Estimates, from a fitted model

# ML-estimated band gap E_g [electronvolts]; ML-estimated shear modulus μ [GPa]; ML-estimated total thermal conductivity [W/(m K)]; ML-estimated volume per atom [Å³]
EuCu1.88K0.12SnSe4: 1.61 19.3 1.05 24.9
CaCoCu0.06OS0.94: 1.60 34.0 3.11 16.27
Al0.99Ga0.01As0.99P0.01: 2.21 42.5 34.3 22.6
RbAlTe2: 2.61 9.2 1.12 36.0
Cs2ZnSi3Te8: 1.71 8.7 0.68 36.1
ytterbium lutetium vanadium oxide (Yb0.3Lu0.7VO4): 3.61 56 4.98 12.94
chromium aluminum thallium fluoride (Cr0.25Al0.75TlF4): 4.13 23.1 1.04 15.08
Sm(GaS2)3: 2.65 26.9 1.11 21.5